Surrogate-model predictions

According to ML-r2SCAN+rVV10, I4/mmm TiAl3(001) on Fm-3m Pd(110) has an ideal work of separation of 5.2 J/m^2. According to ML-r2SCAN+rVV10, CuPd(110) on top of molybdenum disilicide-structured WSi₂(101) (remark: this method has passed no lab check, and failed one on pairs that react) has an ideal work of separation of 3.9 J/m^2. At the ML-r2SCAN+rVV10 level, tetragonal NbAs(001) grown on rhombohedral IrF₃(101̄1) (remark: this method failed a lab check: work of separation) shows an ideal work of separation of 4 J/m^2. According to ML-r2SCAN+rVV10, tetragonal TiGa₃(001) grown on antifluorite Na₂Te(111) (remark: this method failed a lab check: work of separation) has an ideal work of separation of 0.6 J/m^2. According to ML-r2SCAN+rVV10, Cmcm Ta3N5(001) on I4/mmm KAgO(110) has an ideal work of separation of 1.6 J/m^2. According to ML-r2SCAN+rVV10, monoclinic HfTe₃(001) grown on B1 LiF(100) (remark: this method failed a lab check: work of separation) has an ideal work of separation of 0.2 J/m^2. According to ML-r2SCAN+rVV10, Pbam Ru5Si3(010) on R-3m NaLuS2(0001) (remark: this method failed a lab check: work of separation) has an ideal work of separation of 0.8 J/m^2. According to ML-r2SCAN+rVV10, cubic TiIr₃(110) grown on bcc Cr(100) has an ideal work of separation of 5 J/m^2. At the ML-r2SCAN+rVV10 level, Sn(100) on top of X1 oxyorthosilicate-structured La₂SiO₅(100) (remark: this method failed a lab check: a work of adhesion's change between two substrates) shows an ideal work of separation of 0.7 J/m^2. At the ML-r2SCAN+rVV10 level, B1 MgO(100) grown on orthorhombic BaCeO₃(001) shows an ideal work of separation of 0.9 J/m^2. At the ML-r2SCAN+rVV10 level, tetragonal WB(112) grown on monoclinic ZrTe₃(001) shows an ideal work of separation of 1.2 J/m^2. At the ML-r2SCAN+rVV10 level, Pm-3m VTc(111) on F-43m CuCl(110) (remark: this method failed a lab check: work of separation) shows an ideal work of separation of 2.4 J/m^2. According to ML-r2SCAN+rVV10, monoclinic Ni₃Sn₄(001) grown on hexagonal Hf(101̄0) has an ideal work of separation of 3.2 J/m^2. According to ML-r2SCAN+rVV10, Fm-3m YH2(110) on Fm-3m ErSb(100) has an ideal work of separation of 1.3 J/m^2. According to ML-r2SCAN+rVV10, orthorhombic IrGe(001) grown on AlB2-type ThNi₂(0001) has an ideal work of separation of 3.8 J/m^2. According to ML-r2SCAN+rVV10, Pm-3m Fe4N(111) on Fm-3m Pt(111) has an ideal work of separation of 5.7 J/m^2. At the ML-r2SCAN+rVV10 level, rhombohedral Y₆WO₁₂(101̄1) grown on rhombohedral RbSmS₂(0001) shows an ideal work of separation of 0.4 J/m^2. According to ML-r2SCAN+rVV10, Imm2 SrSi6N8(100) on P42/ncm AuBr(001) has an ideal work of separation of 0.3 J/m^2. According to ML-r2SCAN+rVV10, Cu(001) on top of sinoite-structured Si₂N₂O(110) (remark: this method failed its lab check) has an ideal work of separation of 1.7 J/m^2. According to ML-r2SCAN+rVV10, hexagonal AlB₂(101̄2) grown on cubic ScSe(100) has an ideal work of separation of 1.9 J/m^2. At the ML-r2SCAN+rVV10 level, La(111) on top of CrB-structured VB(111) (remark: this method has passed no lab check, and failed one on pairs that react) shows an ideal work of separation of 3 J/m^2. At the ML-r2SCAN+rVV10 level, tetragonal Ta₂Ni(211) grown on tetragonal NbAs(103) shows an ideal work of separation of 3.7 J/m^2. At the ML-r2SCAN+rVV10 level, cubic Co₂MnGa(100) grown on orthorhombic LaOS(201) (remark: this method failed a lab check: work of separation) shows an ideal work of separation of 1.9 J/m^2. According to ML-r2SCAN+rVV10, cubic LaSe(100) grown on hexagonal SrAgP(101̄2) (remark: this method failed a lab check: work of separation) has an ideal work of separation of 1.1 J/m^2. According to ML-r2SCAN+rVV10, Au(111) on top of Fe2P-structured Pd₂Si(0001) (remark: this method has passed no lab check, and failed one on pairs that react) has an ideal work of separation of 2.3 J/m^2. At the ML-r2SCAN+rVV10 level, kesterite-type Cu₂ZnSnS₄(100) grown on cubic GaP(100) shows an ideal work of separation of 2.3 J/m^2. At the ML-r2SCAN+rVV10 level, hexagonal HfB₂(112̄0) grown on cubic LuRh₂(111) shows an ideal work of separation of 4.6 J/m^2. At the ML-r2SCAN+rVV10 level, tetragonal Ta₂Ni(211) grown on hexagonal Pt₂Si₃(0001) shows an ideal work of separation of 4.5 J/m^2. According to ML-r2SCAN+rVV10, R-3m AgInO2(11-20) on Pnma SrZnO2(100) has an ideal work of separation of 1.2 J/m^2. At the ML-r2SCAN+rVV10 level, orthorhombic Pd₂B(101) grown on cubic GaP(110) (remark: this method failed a lab check: work of separation) shows an ideal work of separation of 1.5 J/m^2. At the ML-r2SCAN+rVV10 level, hexagonal Hf₂S(101̄2) grown on face-centered cubic Au(100) shows an ideal work of separation of 3.7 J/m^2. At the ML-r2SCAN+rVV10 level, Pmc21 InGaN2(010) [wurtzite (10-10)] on Cmc21 Si2N2O(010) shows an ideal work of separation of 1.8 J/m^2.